Surrogate-model predictions

At the estimated HSE06 level, one Fe atom in an interstitial position in the first coordination shell of a single F atom replacing O in monoclinic HfO2 shows a charge-conserving binding energy for F_O(-1) + Fe_i(-2) → F_O–Fe_i(-3) of 0.85 eV.

At the ML-estimated HSE06 level, the C-on-Si substitution and interstitial Cl on neighbouring sites in 4H-SiC shows a binding energy with pair and constituents neutral of 1.86 eV.

At the surrogate HSE06 level, substitutional scandium on the aluminum sublattice beside antimony on the aluminum site in α-Al2O3 shows a binding energy when E_F lies at mid-gap of 0.18 eV.